{"compound": "NiTeSe4 (2L)", "method": "ML-r2SCAN+rVV10", "remark": "this method failed a lab check", "work of separation [J/m²]": 0.383}
{"compound": "amorphous (Al2O3)0.496(SiO2)0.425(La2O3)0.079", "method": "ML-r²SCAN", "remark": "a learned potential made the glass", "static dielectric constant": 8.7}
{"compound": "orthorhombic Rb3AlSb2", "space_group": "Ibam, #72", "system": "(112) surface", "method": "ML-r2SCAN+rVV10", "ionization potential [eV]": 2.40}
{"compound": "triclinic Na2Mg(SeO4)2", "space_group": "P-1, #2", "method": "ML-r²SCAN", "estimated band gap [eV]": 4.30}